Predictions of a model fitted to DFT for possibly hypothetical materials (not first-principles results).

According to ML-r2SCAN+rVV10, AgBe2InS4 (space group Cm, monoclinic) (at 300 kelvin) has a lattice thermal conductivity κ_pure of isotopically pure material of 3.3 W/m-K.
At the ML-TASK level, Al3AsTe2S (space group Pmn21, orthorhombic) shows an estimated bandgap of 2.42 eV.